Estimates from a network trained on simulations for real and hypothetical materials (not simulated directly):

triclinic BaAg2TiSe3S (space group P1); ML-r2SCAN+rVV10 and r2SCAN; largest squared thickness coupling factor 1.18 %
orthorhombic CaU2O6 (space group Immm), at a temperature of 300 K; ML-r2SCAN+U; lattice contribution to the thermal diffusivity 2.62 mm²/s
iron-lutetium-phosphorus amorphous alloy (46 at.% Fe, 42 at.% Lu and 12 at.% P); ML-DFT (r2SCAN) (remark: a learned potential made the glass); mean coordination number (MCN) 11.4
tetragonal calcium nitride fluoride (space group I4_1/amd), vacancy on the fluorine sublattice; ML-DD-RSH-CAM (remark: further charges may be stable); Ec − ε(0/1+) 1.77 eV
Ti3Zr13 (space group Amm2); ML-r2SCAN+rVV10; crystallographic density Dx 6.25 g/cc
orthorhombic VCdAgO2F5 (space group P222_1), at a temperature of 300 K; ML-DFT (r2SCAN); lattice thermal conductivity κL for 100 nm grains 1.07 W/(m K)
P-3m1 SnSe2(0001) on F-43m ZnSe(110); ML-r2SCAN+rVV10; shortest nearest-neighbour distance across the interface 3.49 Å
monoclinic Li3In3SiTe4Se4 (space group Pc); ML-r2SCAN+rVV10; crystallographic density Dx 4.72 g/cc
orthorhombic Zr5Mn4Ga (space group Pmmm); ML-DFT (r2SCAN); ρ × λ (worst axis) 60 ×10⁻¹⁶ Ω m²
VZnGe2F13 (space group P-1); ML-r2SCAN+U; magnetization M 0.112 μ_B/atom
(010) orthorhombic AgHgAuS2 surface (space group Cmme), from the bulk band edges; ML-r2SCAN+rVV10; CBM depth below vacuum 4.35 eV
SmB5O9 (space group R3m); ML-DFT (r2SCAN); maximum polar-mode LO frequency ωLO 1592 cm^-1